Machine-learning estimates, not calculations

According to surrogate r2SCAN+rVV10, Pmn2$_{1}$ Ag$_{3}$PS$_{4}$(100)/P4$_{3}$2$_{1}$2 Y$_{2}$Ge$_{2}$O$_{7}$(001) has an interfacial work of separation of 0.83 J m⁻².

According to surrogate r2SCAN+rVV10, P4$_{2}$/mnm MgH$_{2}$(110)/F$\bar{4}$3m NbFeSb(110) has an interfacial work of separation of 1.58 J m⁻².

According to surrogate r2SCAN+rVV10, P213 RhSi(100) on I4/mcm CuAl2(211) has an interfacial work of separation of 2.72 J m⁻².

According to surrogate r2SCAN+rVV10, Im-3m W(110) on I4/m Nb4N5(100) has an interfacial work of separation of 3.18 J m⁻².

According to surrogate r2SCAN+rVV10, Pna2$_{1}$ BeSiN$_{2}$(100)/P4$_{2}$/nmc HfO$_{2}$(101) has an interfacial work of separation of 2.18 J m⁻².

According to surrogate r2SCAN+rVV10, MoO2(101) (P42/mnm)/LiCoO2(0001) (R-3m) (remark: this method failed a lab check: work of separation) has an interfacial work of separation of 1.17 J m⁻².

According to surrogate r2SCAN+rVV10, I$\bar{4}$2m Cu$_{2}$CdGeTe$_{4}$(001)/Pbam PbZrO$_{3}$(001) has an interfacial work of separation of 0.78 J m⁻².

According to surrogate r2SCAN+rVV10, P6$_{3}$/mmc Dy(10$\bar{1}$1)/P6$_{3}$/mmc Sr(0001) has an interfacial work of separation of 1.23 J m⁻².

At the surrogate r2SCAN+rVV10 level, Pnma SnSe(100)/Pbca HfO$_{2}$(011) shows an interfacial work of separation of 0.63 J m⁻².

According to surrogate r2SCAN+rVV10, P$\bar{1}$ Nb$_{2}$Se$_{9}$(001)/Fd$\bar{3}$m ZnGa$_{2}$O$_{4}$(100) has an interfacial work of separation of 0.71 J m⁻².

According to surrogate r2SCAN+rVV10, P6$_{3}$/mcm Ti$_{5}$Si$_{3}$(10$\bar{1}$0)/Fm$\bar{3}$m NaBr(110) (remark: this method failed a lab check: work of separation) has an interfacial work of separation of 0.86 J m⁻².

According to surrogate r2SCAN+rVV10, Im-3m Nb(110) on Fm-3m Li2O(111) (remark: this method failed a lab check: work of separation) has an interfacial work of separation of 0.62 J m⁻².